Estimates, from a fitted model

# ML-estimated band gap [eV]; ML-estimated formation enthalpy [eV/atom]; ML-estimated thermal conductivity [W m⁻¹ K⁻¹]; ML-estimated melting temperature T_m [K]
MgMoTeS$_{6}$ is 1.6 -0.61 1.64 893
SrGeOSe$_{2}$ is 3.0 -1.64 1.18 1145
Ba3Si0.21Ge0.79O is 0.53 -1.47 0.52 1435
NaTbSe$_{2}$ is 3.0 -1.92 2.53 1698
Pt$_{5}$Se$_{3}$O$_{11}$ is 2.1 -0.65 6.3 1080
Mg$_{2}$CdS$_{3}$ is 3.9 -1.37 3.64 1577
Ca$_{3.5}$Yb$_{1.5}$Bi$_{3}$ is 0.61 -1.00 1.46 1585
Na$_{2}$Sn$_{3}$NiSe$_{8}$ is 1.3 -0.60 0.83 833
Al$_{0.95}$Sr$_{0.05}$Sb is 1.5 -0.29 15.3 1219
Cu$_{1.7}$Ni$_{0.3}$O is 2.4 -0.68 3.85 1437
Cs$_{1.6}$Na$_{0.4}$TiLi$_{2}$S$_{4}$ is 2.9 -1.55 0.95 1108
PtSe$_{1.8}$S$_{0.2}$ is 0.9 -0.36 3.77 1207
Ti$_{0.2}$Yb$_{0.8}$F$_{3}$ is 4.4 -4.09 1.92 1356
Br$_{4.5}$Cl$_{1.5}$PtRb$_{2}$ is 1.8 -1.26 0.59 732
Tl$_{2}$Se$_{3}$ (C2/c) is 1.1 -0.23 0.56 632
Sn2SbSe0.46S1.54Br3 is 1.9 -0.59 0.54 651
Sb$_{0.06}$P$_{0.94}$ is 0.60 -0.02 7.4 845
NiGeN$_{2}$ is 1.8 -0.08 26.5 1528
In$_{6}$AsP$_{5}$ is 1.2 -0.35 16.1 1258
Sr$_{4}$Ga$_{2}$O$_{7}$ is 4.4 -2.84 2.31 1843
Pb$_{0.3}$Sr$_{0.7}$ClF is 5.3 -3.04 0.89 1128
Mg$_{0.43}$Zn$_{0.57}$O is 4.2 -2.36 16.4 2141
O0.03Se0.97 is 1.9 0.01 1.12 447
In0.84Co0.16N is 1.2 -0.09 14.9 1537